Estimated by a model fitted to DFT

A defect pair of an iron interstitial and a sodium atom occupying a hafnium lattice site in HfO2 in No. 29 was studied in ML-predicted DFT-HSE06, where its binding energy of the complex (> 0 is attractive) for Na(Hf)^{3-} + Fe(i)^{2-} → (Na(Hf)-Fe(i))^{5-} equals -0.33 eV.